Within ML-r2SCAN, LaRuPNb2 (I4mm) is found to have a single-crystal elastic constant C44 of 33.0 GPa.

Eu₂Pd₂In (C2/c) was studied in ML-r2SCAN, where its single-crystal elastic constant C44 equals 25.7 GPa.